Predictions of a model fitted to DFT for known or invented materials (not simulated directly):

When the (100) surface plane of GaRu₂As (P2₁) is calculated with ML-RPBE, the energy of hydrogen adsorption with the revised Perdew–Burke–Ernzerhof (RPBE) functional is -0.11 eV.
We ran ML-r²SCAN on RhCa₃Sr (P-1) and found that its bare plasma frequency ω_pl is 2.49 eV.